Properties predicted by machine learning for real and hypothetical materials (not calculations).

At the ML-DFT (PBEsol) level, YTi4N4 (I4/m) shows a ρ(300 K) of 29.8 μΩ cm.

At the ML-r2SCAN meta-GGA level, V4In2Ge3N7 (P-1) shows a ρ(300 K) of 45.9 μΩ cm.

According to ML-r2SCAN meta-GGA, Au9Sn (C2/m) has a ρ(300 K) of 11.4 μΩ cm.

At the ML-PBEsol+SOC level, LaTh2Ru3 (P2/c) shows a ρ(300 K) of 35.2 μΩ cm.

According to ML-r2SCAN meta-GGA, Zr2TaC2 (C2/m) has a ρ(300 K) of 23.8 μΩ cm.

According to ML-r2SCAN meta-GGA, Ni3Sn4 (R-3m) has a ρ(300 K) of 7.5 μΩ cm.

At the ML-r2SCAN meta-GGA level, Zr8Cd3PbN4 (P6_3/mmc) shows a ρ(300 K) of 44.6 μΩ cm.

According to ML-DFT (PBEsol), Y10Ni3Sn16Au (P6_3mc) has a ρ(300 K) of 65 μΩ cm.